Values estimated by a neural network for real and hypothetical materials:

When an antimony interstitial (Sb_i) in Cs3YBiSb (Pccm) is calculated with ML-HSE (remark: further charges may be stable), the (0/+) donor level above the valence band is 0.32 eV.